uzonite (As4S5), neutral Va_As, As-rich regime by ML-r²SCAN+rVV10 -> defect formation energy 1.39 eV
Sr6MgEr2WO14 (C2), neutral Va_O, O-rich regime by ML-r²SCAN+U -> defect formation energy 0.52 eV
Ni31Si12 (P321), neutral Va_Ni, Ni-rich regime by ML-DFT-r2SCAN -> defect formation energy 0.49 eV
Hf3CP2 (P-3m1), neutral Va_Hf, Hf-rich regime by ML-DFT-r2SCAN -> defect formation energy 3.38 eV
Hf2V2C3 (P-1), neutral Va_C, C-rich regime by ML-DFT-r2SCAN -> defect formation energy 2.20 eV
LaTc6 (Pm-3m), neutral La vacancy, La-rich by ML-DFT-r2SCAN -> defect formation energy 3.63 eV
TlIn7Te8Se4 (P1), neutral Va_Se, Se-rich regime by ML-r²SCAN+rVV10 -> defect formation energy 1.29 eV
MgP2Ir3Cl (P63mc), neutral Va_Mg, Mg-rich regime by ML-r²SCAN+rVV10 -> defect formation energy 2.60 eV
Zr9N7 (P-3m1), neutral Va_N, N-rich regime by ML-DFT-r2SCAN -> defect formation energy 3.49 eV
Y4In4CuSn3S16 (Imma), neutral Va_Cu, Cu-rich regime by ML-DFT-r2SCAN -> defect formation energy 0.44 eV
stannite Cu2MgSnSe4, neutral Va_Cu, Cu-rich regime by ML-DFT-r2SCAN -> defect formation energy 0.42 eV
InSbS (C2/m), neutral S vacancy, S-rich by ML-r²SCAN+rVV10 -> defect formation energy 2.49 eV
Y4SbAsTe2 (P2/m), neutral Va_Y, Y-rich regime by ML-r²SCAN+rVV10 -> defect formation energy 2.02 eV
CrSn2 (P-3m1), neutral Va_Sn, Sn-rich regime by ML-r²SCAN+rVV10 -> defect formation energy 0.99 eV
Ti2IrCuGe2 (I-42d), neutral Ge vacancy, Ge-rich by ML-r²SCAN+rVV10 -> defect formation energy 3.95 eV
ScInSe3 (R3c), neutral Va_Se, Se-rich regime by ML-DFT-r2SCAN -> defect formation energy 2.39 eV